Calculated results with some random noise added

{"formula": "wurtzite GaN", "sg": "P63mc", "case": "B_Ga-Fe_Ga pair", "xc": "approximate HSE06", "binding energy, neutral complex from neutral partners [eV]": 0.03}
{"formula": "rock-salt MgO", "case": "complex of B on the Mg site and Sc substituting for Mg", "xc": "approximate HSE06", "complex binding energy with E_F at mid-gap [eV]": 0.31}
{"formula": "diamond cubic Si", "case": "N in place of one Si atom next to a Ni interstitial", "xc": "approximate HSE06", "remark": "the host may rearrange around N_Si–Ni_i(0)", "E_B (neutral) [eV]": 0.64}
{"formula": "litharge-type SnO", "case": "H atom at an interstitial site beside Na on the Sn site", "xc": "approximate HSE06", "charge-neutral pair binding energy [eV]": 1.19}
{"formula": "4H-SiC", "case": "interstitial H next to the Sc-on-Si substitution", "xc": "approximate HSE06", "binding energy with pair and constituents neutral [eV]": 3.75}
{"formula": "monoclinic ZrO2", "case": "Si substituting for Zr in the first coordination shell of an interstitial H atom", "xc": "approximate HSE06", "binding energy (positive if they attract) (Si_Zr(0) + H_i(+1) → Si_Zr–H_i(+1)) [eV]": 0.31}
{"formula": "corundum (Al2O3)", "case": "complex of Ca on the Al site and the O vacancy", "xc": "approximate HSE06", "binding energy of the complex formed via Ca_Al(-1) + v_O(+2) → Ca_Al–v_O(+1) [eV]": 2.34}
{"formula": "anatase TiO2", "case": "V_O-H_i complex", "xc": "approximate HSE06", "remark": "the atom fills the vacancy", "binding energy (Fermi level at the conduction band's bottom) [eV]": 0.8}